A fitted model's guesses for real and hypothetical materials

Ba0.5Pb0.5HfO3/BaHf0.75Sn0.25O3 on GdScO3(001); an ML model of a dielectric-dependent hybrid+SOC (remark: this method failed a lab check); conduction band offset of the second layer with respect to the first layer: 1.33 eV
Ru (Pm-3n), dilute Pd solute; ML-DFT-r2SCAN; heat of solution ΔH_sol from the pure element: 0.52 eV
amorphous As2Ba2O5 on 4H-SiC; ML-r²SCAN with hybrid band edges (remark: a learned potential made the glass; this method failed a lab check); electron barrier height: 0.40 eV
intermetallic Zr₂Nb₂Au (No. 139); ML-DFT-r2SCAN; G-modulus: 45.3 GPa